Machine-learning estimates, not calculations

Formula; Space group; Case; Functional; Result
zinc-blende AlAs; -; +3 state of Cl_As + V_As complex; estimated r2SCAN; migration barrier 2.72 eV
Y3Al5O12; Ia-3d; Cl migration by the vacancy mechanism, garnet, on O's site, paired with a vacancy of O, charge +3; estimated r2SCAN; migration energy 1.93 eV
Sc2O3; -; mobile interstitial As, q = +1, bixbyite; ML-predicted HSE06; migration barrier 1.48 eV
bcc W; -; Bi_W with a neighbouring V_W; surrogate r2SCAN; long-range migration barrier 2.31 eV